Estimates from a network trained on simulations for known or invented materials (not calculations):

Compound; Space group; Theory; Static relative permittivity
Rb2FeF4; I4/mmm; ML-r2SCAN+U and HSE06; 7.2
RbAlH4P4O14; Pm; ML-r2SCAN and r2SCAN+rVV10; 5.45
Fe1 S3 Si1; Pbca, no. 61; ML-r2SCAN+U and HSE06; 8.3
Li4 Na4 Nb2 O9; P-1, no. 2; ML-DFT (r2SCAN); 13.8
SiSO4; P21; ML-r2SCAN0; 3.92
B1 O20 Sr6 V5; I-4c2, no. 120; ML-DFT (r2SCAN); 11.0
Bi1 Cu2 O4 Y1; P-3m1, no. 164; ML-DFT (r2SCAN); 15.7
C₃H₇ClOSn; P2₁/c, no. 14; ML-hybrid DFT (HSE06); 5.12
B1 F3 H2 O1; P2₁/c, no. 14; ML-DFT (r2SCAN); 4.29
C₃₀H₂₂; P-1, no. 2; ML-DFT (r2SCAN); 3.83
NdTaO₄ (neodymium tantalate); P2, no. 3; ML-DFT (r2SCAN); 22.6
Ag2 S3 Si1 Te1 Zn1; Cm, no. 8; ML-DFT (r2SCAN); 9.9
Rb2WS4; C2/m; ML-r2SCAN+rVV10; 6.37
Ni1 O6 V3; P2/c, no. 13; ML-r2SCAN+U and HSE06; 18.1
Ca2 La1 N4 Nb1; Pmn2₁, no. 31; ML-DFT (r2SCAN); 13.5
KY(CO₃)₂ (potassium yttrium carbonate); Pmc2₁, no. 26; ML-DFT (r2SCAN); 7.5
MnGeO₃ (manganese metagermanate); R-3, no. 148; ML-r2SCAN and r2SCAN+rVV10; 12.4
Cd5 Fe4 Mn1 Te12; R-3, no. 148; ML-r2SCAN+rVV10 and PBEsol+U; 16.8
Al1 Au1 Se1 Te1; I-42d, no. 122; ML-HSE06+D3; 10.8
Cl2 Co4 O12 Sr1 Te4; C2/c, no. 15; ML-r2SCAN+U and HSE06; 10.6
ZnY2S4; Fd-3m; ML-DFT (r2SCAN); 14.1
Al7Te5Se5; P-4; ML-r2SCAN+rVV10 and PBEsol+U; 9.2
Hf6 O36 Ra12 Ti1 Zr5; P-1, no. 2; ML-DFT (r2SCAN); 62.1
Cu4 I2 O1; Cm, no. 8; ML-r2SCAN+rVV10 and HSE06; 10.0